compound & symmetry & theory & remark & result \\
\hline
Pu₂LiK₃Se₆ & C2/m & ML-r2SCAN+rVV10 & - & mh 3.10 m₀ \\
amorphous Ta73Y23Ti4 oxide & - & ML-r2SCAN+rVV10 & a learned potential made the glass & density (d) 7.19 g/cm³ \\